Na9La4Ag3O12 [R-3m] by ML-r²SCAN -> hole mass 5.6 m_e